Machine-learning estimates, not calculations

* Li2CeN2(0001) covered by Mg(10-10): ML-r²SCAN+rVV10 (remark: this method failed a lab check: work of separation) interface separation energy 0.5 J/m^2
* BeO(11-20) covered by WC(10-10): ML-r²SCAN+rVV10 (remark: this method failed a lab check: work of separation) interface separation energy 0.35 J/m^2
* CuAlTe2(110) covered by MoP(10-11): ML-r²SCAN+rVV10 (remark: this method failed a lab check: work of separation) interface separation energy 1.75 J/m^2
* Sc(0001) on Si3N4(10−10) (α-silicon nitride structure): ML-r²SCAN+rVV10 (remark: this method failed its lab check) work of interfacial separation per unit area 3.6 J/m^2